Machine-learning estimates, not calculations

Calculations on titanium monoxide (20-1) with a TiIr3(110) overlayer with ML-predicted r2SCAN+rVV10 yield a work of separation of 4.07 J/m².
Calculations on RbYS2(0001) with a copper(110) overlayer with ML-predicted r2SCAN+rVV10 (remark: this method failed a lab check: work of separation) yield a work of separation of 0.32 J/m².
With ML-predicted r2SCAN+rVV10, we obtain for Ba2ZnO3(001) with an InGaAs2(112) [zincblende (110)] overlayer a work of separation of 1.3 J/m².
With ML-predicted r2SCAN+rVV10, we obtain for nickel ditelluride (0001) with a tantalum nitride (11-20) (P-6m2) overlayer a work of separation of 1.83 J/m².
Calculations on SrAgP(0001) with a tungsten carbide (10-11) overlayer with ML-predicted r2SCAN+rVV10 (remark: this method failed a lab check: work of separation) yield a work of separation of 2.21 J/m².
With ML-predicted r2SCAN+rVV10, we obtain for lanthanum(111) on molybdenum diboride (01−12) (rhombohedral molybdenum diboride structure) (remark: this method has passed no lab check, and failed one on pairs that react) a work of separation of 3.23 J/m².
With ML-predicted r2SCAN+rVV10, we obtain for Pm-3n Mo3Ga(100) on R-3m Ba3Nb2O8(01-12) (remark: this method failed a lab check: work of separation) a work of separation of 1.25 J/m².
Calculations on magnesium germanide (110) with a Cs2P3(111) overlayer with ML-predicted r2SCAN+rVV10 yield a work of separation of 0.47 J/m².
Calculations on Cu(001) on TiSi2(111) (C49 structure) with ML-predicted r2SCAN+rVV10 (remark: this method has passed no lab check, and failed one on pairs that react) yield a work of separation of 2.88 J/m².
With ML-predicted r2SCAN+rVV10, we obtain for cubic zinc sulfide (100) with a HoTl(100) overlayer (remark: this method failed a lab check: work of separation) a work of separation of 2.68 J/m².
Calculations on indium(101) on alumina(11−20) (corundum structure) with ML-predicted r2SCAN+rVV10 (remark: this method failed a lab check: a work of adhesion's change between two substrates) yield a work of separation of 0.6 J/m².
With ML-predicted r2SCAN+rVV10, we obtain for palladium(100) with a niobium monoxide (110) overlayer a work of separation of 2.92 J/m².
Calculations on sodium iodide (100) with an indium oxide (100) overlayer with ML-predicted r2SCAN+rVV10 yield a work of separation of 0.97 J/m².
Calculations on Fm-3m TiN(100) on Pnma CoB(001) with ML-predicted r2SCAN+rVV10 yield a work of separation of 2.68 J/m².
With ML-predicted r2SCAN+rVV10, we obtain for InGaO3(0001) with a neodymium hexaboride (111) overlayer (remark: this method failed a lab check: work of separation) a work of separation of 1.49 J/m².
Calculations on terbium phosphate (100) with a terbium vanadate (110) overlayer with ML-predicted r2SCAN+rVV10 yield a work of separation of 0.88 J/m².